Estimates for ideal, clean interfaces

P-3m1 Ti2O(01-11) on F-43m GaAs(100); ML-estimated r²SCAN+rVV10 (remark: this method failed a lab check: work of separation); ideal work of separation (W_sep): 2.19 J/m^2
cubic Ir(111)/tetragonal Fe2B(101); ML-estimated r²SCAN+rVV10; ideal work of separation (W_sep): 4.79 J/m^2